Machine-learning estimates, not calculations

monoclinic HfO2 in P21/c, La on Hf's site next to interstitial N
functional: ML-predicted HSE
remark: shallow levels aren't counted
charge-state transition level (4-/2-) referenced to the VBM: 3.92 eV